Estimates for ideal, clean interfaces

- Fm-3m Rh(100) on P63/mcm Ti5Si3(0001): surrogate r2SCAN+rVV10 work of separation 5.28 J/m²
- TiC(100) [Fm-3m] on BaNbO3(100) [Pm-3m]: surrogate r2SCAN+rVV10 work of separation 1.76 J/m²
- HfSiS(001) [P4/nmm] on Al(111) [Fm-3m]: surrogate r2SCAN+rVV10 work of separation 0.62 J/m²
- Cr2AlC(0001) [P63/mmc] on Cs2P3(001) [Fmmm]: surrogate r2SCAN+rVV10 (remark: this method failed a lab check: work of separation) work of separation 0.66 J/m²